# Neural-network predictions for possibly hypothetical materials (not first-principles results)

[ML-r2SCAN+rVV10] Ba2In5P5 (barium indium phosphide) [Pnma, #62], (102) surface: valence band maximum below the vacuum level = 3.5 eV
[ML-r2SCAN+rVV10] PbAl2Ge2O8 [P21/c], (010) surface: valence band maximum below the vacuum level = 7.1 eV
[ML-r2SCAN+rVV10] La2O2(SeO4) [C2/c, #15], (010) surface: valence band maximum below the vacuum level = 6.6 eV
[ML-r2SCAN+rVV10] Sr2LaCu2GaO7 (231) [Ima2, #46]: valence band maximum below the vacuum level = 4.5 eV
[ML-r²SCAN] BiSbCl8 (011) [P21/c, #14]: valence band maximum below the vacuum level = 8.2 eV
[ML-r²SCAN] Ra2AgScO4 (radium silver scandium oxide) [P4/mmm, #123], (110) surface: valence band maximum below the vacuum level = 4.9 eV
[ML-r2SCAN+U+rVV10] Mg2V2O7 [C2/c], (011) surface: valence band maximum below the vacuum level = 8.2 eV
[ML-r2SCAN+rVV10] Y2Bi4O8Se (001) [I4/mmm, #139]: valence band maximum below the vacuum level = 5.3 eV
[ML-r²SCAN] B7O8 (101) [Cmmm, #65]: valence band maximum below the vacuum level = 6.2 eV
[ML-r2SCAN+rVV10] Li3Mg13Cd3Ga15O40 [P21], (10-1) surface: valence band maximum below the vacuum level = 6.0 eV
[ML-r²SCAN] CaIrF5 (calcium iridium fluoride) [P21/c, #14], (10-2) surface: valence band maximum below the vacuum level = 5.7 eV
[ML-r2SCAN+rVV10] Rb2Al3SbTe3S2 (211) [Pmm2, #25]: valence band maximum below the vacuum level = 4.7 eV
[ML-r²SCAN] Mg4CdSb6 (magnesium cadmium antimonide) [Pna21, #33], (100) surface: valence band maximum below the vacuum level = 4.7 eV
[ML-r²SCAN] UTiNb2O10 (uranium titanium niobium oxide) [Fddd, #70], (101) surface: valence band maximum below the vacuum level = 8.0 eV
[ML-r2SCAN+rVV10] Cu2AuTaTe4 (copper gold tantalum telluride) [Pma2, #28], (100) surface: valence band maximum below the vacuum level = 4.7 eV
[ML-r²SCAN] LuGaO3 (lutetium gallium oxide) [Pnma, #62], (112) surface: valence band maximum below the vacuum level = 6.6 eV
[ML-r²SCAN] O4SiC4 [Pnnm], (101) surface: valence band maximum below the vacuum level = 6.9 eV
[ML-r2SCAN+rVV10] C8H2Cl5N (001) [P21/m, #11]: valence band maximum below the vacuum level = 6.1 eV
[ML-r²SCAN] Ca5Ge2Po2 (211) [I41/acd, #142]: valence band maximum below the vacuum level = 3.4 eV
[ML-r2SCAN+rVV10] Ag3Se4Cl [R3m], (10-14) surface: valence band maximum below the vacuum level = 5.4 eV
[ML-r2SCAN+rVV10] NiSr4BiTe3 (nickel strontium bismuth telluride) [P-3m1, #164], (10-15) surface: valence band maximum below the vacuum level = 3.6 eV
[ML-r²SCAN] Cs3Ca2F7 (cesium calcium fluoride) [I4/mmm, #139], (110) surface: valence band maximum below the vacuum level = 7.1 eV
[ML-r²SCAN] AgFeSe2 (silver iron selenide) [P-4m2, #115], (100) surface: valence band maximum below the vacuum level = 5.8 eV
[ML-r2SCAN+rVV10] TeCl (40-1) [C2/m, #12]: valence band maximum below the vacuum level = 6.4 eV
[ML-r2SCAN+rVV10] Al4GeSb2S [Cm], (11-1) surface: valence band maximum below the vacuum level = 5.1 eV
[ML-r2SCAN+rVV10] ZnFeON (010) [Pca21, #29]: valence band maximum below the vacuum level = 5.1 eV
[ML-r²SCAN] BaTb2PdO5 (barium terbium palladium oxide) [Pnma, #62], (201) surface (remark: 4f levels left out): valence band maximum below the vacuum level = 4.0 eV
[ML-r²SCAN] Cs6Nb5Ga2Cu3O16 (11-20) [P3121, #152]: valence band maximum below the vacuum level = 2.6 eV
[ML-r²SCAN] K2AgAuH6 (potassium silver gold hydride) [I4/mmm, #139], (101) surface: valence band maximum below the vacuum level = 4.5 eV
[ML-r2SCAN+rVV10] HgBe4Te5 [P21], (111) surface: valence band maximum below the vacuum level = 5.5 eV
[ML-r2SCAN+rVV10] AcBTe2 (011) [P21/m, #11]: valence band maximum below the vacuum level = 4.6 eV
[ML-r²SCAN] Bi2TeO6 (10-2) [P21/c, #14]: valence band maximum below the vacuum level = 6.5 eV